Output of a DFT surrogate for known or invented materials (not calculations):

We ran ML-r²SCAN with HSE06's shift on a-SiO₂-BaO (molar ratio 57:43) (remark: a learned potential made the glass; this method failed a lab check) and found that its estimated Tauc gap is 6.0 eV.
We ran ML-r²SCAN on PtPd₅In₄ in C2/m and found that its plasma frequency is 5.6 eV.
We ran ML-r²SCAN+rVV10 on a-Al₂O₃-Nb₂O₅-Ga₂O₃ (molar ratio 41:41:18) (remark: a learned potential made the glass) and found that its Young's modulus is 101 GPa.
We ran an ML model of the study of adsorption in HSE06+D4 (starting from r²SCAN+rVV10's structures) on the (111) surface of TiV6Ge in Pm-3 and found that its adsorption energy of S by HSE06+D4 is -3.9 eV.
When a film of trigonal GaPO₄ (101̄2) on orthorhombic Sb₂S₃ (101), coincidence cell 2 is calculated with ML-r²SCAN+rVV10 (remark: this method failed a lab check), the work of separation is 0.8 J/m².
We ran ML-RPBE on the (130) surface of YMn2GaC in Cmcm and found that its adsorption energy of S by RPBE is -2.3 eV.
We ran ML-r²SCAN+rVV10 on a-SiO₂-Li₂O-B₂O₃ (molar ratio 60.1:28:11.9) (remark: a learned potential made the glass) and found that its formation energy is -2.8 eV/atom.
When bilayer LuSBr is calculated with ML-r²SCAN+rVV10 (remark: this method failed a lab check), the work of separation is 0.22 J/m².
When Ba-site K in ordered Ba₀.₇₅Sr₀.₂₅O in Cmmm is calculated with ML-DD-RSH-CAM (remark: further charges may be stable), the transition level above valence band (+1/0) is 0.8 eV.
When CoAlGe₂Te₆ in R3 is calculated with ML-r²SCAN, the static dielectric constant is 18.
We ran ML-r²SCAN on Nb₃Si deposited on a-Al₂O₃ (remark: a learned potential made the glass; this method failed a lab check) and found that its effective work function is 3.9 eV.
We ran ML-r²SCAN on Eu₂USbO₈ in Fd3̄m and found that its estimated band gap is 0.0 eV.